Machine-learning estimates, not calculations

compound & theory & work of separation W_sep [J/m²] \\
\hline
Cmcm VB(001) on P-3m1 TiTe2(0001) & ML-predicted r2SCAN+rVV10 & 1.26 \\